Estimates for ideal, clean interfaces

surrogate r2SCAN+rVV10 predicts that FeAl₆(001) [Cmcm] on MnAl(001) [P4/mmm] has a work of separation of 3.49 J/m². surrogate r2SCAN+rVV10 gives MgAu(110) [Pm-3m] on GeO₂(100) [P4₂/mnm] (remark: this method failed a lab check: work of separation) a work of separation of 1.23 J/m². surrogate r2SCAN+rVV10 predicts that YSi₂(001) [I4₁/amd] on ThN(100) [Fm-3m] has a work of separation of 1.96 J/m². surrogate r2SCAN+rVV10 predicts that Rh(111) [Fm-3m] on Mo₃Al₂C(100) [P4₁32] has a work of separation of 4.87 J/m². surrogate r2SCAN+rVV10 gives Al(111) [Fm-3m] on Co(10-10) [P6₃/mmc] a work of separation of 3.8 J/m². surrogate r2SCAN+rVV10 gives LiZn(111) [Fd-3m] on TaN(100) [Fm-3m] a work of separation of 1.49 J/m². surrogate r2SCAN+rVV10 gives CrB₄(001) [Pnnm] on ZnPtF₆(01-12) [R-3] (remark: this method failed a lab check: work of separation) a work of separation of 2.03 J/m². surrogate r2SCAN+rVV10 predicts that YPd₃(110) [Pm-3m] on Ir(100) [Fm-3m] has a work of separation of 4.2 J/m². surrogate r2SCAN+rVV10 gives Al(111) [Fm-3m] on ZrGe₂(010) [Cmcm] a work of separation of 2.31 J/m². surrogate r2SCAN+rVV10 gives RuGe(110) [P2₁3] on AlAs(110) [F-43m] a work of separation of 1.72 J/m². surrogate r2SCAN+rVV10 predicts that Pt(111) [Fm-3m] on Ti₂Se(010) [Pnnm] has a work of separation of 4.22 J/m². surrogate r2SCAN+rVV10 gives Rh₂P(111) [Fm-3m] on Ni₃Si(110) [Pm-3m] a work of separation of 4.21 J/m².